Mn3Co3Te2 (R3m)
functional: ML-DFT (r2SCAN)
Pugh ratio (K/G): 2.01

ScTa14Ti2Nb7Sn8 (Cmcm, No. 63)
functional: ML-DFT (r2SCAN)
Pugh ratio (K/G): 2.87